Estimates, from a fitted model

# ML-estimated highest zone-centre phonon frequency [cm-1]
P-3m1 MnHf2S6 | 340
MnTe₁.₉O₀.₁ | 230
SmSi₁₂Ru₄ | 470
beryllium tin antimonide BeSnSb₂ | 500
tetragonal potassium rubidium oxide KRbO (P4/nmm) | 270
Rb2LiRh3F12 | 610
AgFe₂La₂K₃O₈ | 660
GdBiCu intermetallic | 180
niobium indium nickel oxide NbInNi₂O₆ | 760
lanthanum gallium germanide La₂Ga₆Ge₃ | 240
SnClN | 660
NaRe intermetallic | 270
sodium gallium oxide NaGa₂O₅ | 860
gadolinium samarium iron oxide Gd₀.₉₅Sm₀.₀₅FeO₃ | 650
tetragonal samarium vanadium oxide Sm₂VO₂ (I4/mmm) | 400
CsCuB4O6F3 | 1600
P₄Br₂O₅ | 1100
tetragonal YbNb₂Ru₂ intermetallic (I4/mmm) | 270
aluminum iron sulfide Al₂FeS₄ | 510
lanthanum chromium cobalt phosphide LaCr₀.₀₆Co₁.₉₄P₂ | 360
ErBiO₈P₂ | 1100
Ba₂SrTeO₆ | 750
C2/m BiN | 470
copper tungsten carbide Cu₂W₃C | 630
NbMn₂TiHoO₈ | 780
Si₀.₉₂Al₀.₀₈O₁.₉₈₄H₀.₀₁₉ | 1200
sodium tin fluoride Na₂SnF₆ | 600
Ce0.85Sm0.15 | 170
Gd5Cr2Ni6Sb3O24 | 740
Sr2Fe0.7Ni0.3WO6 | 840
R-3 In0.99Bi0.01GeTe3 | 280
Sr₂Co₀.₂₁Ni₀.₇₉TeO₆ | 750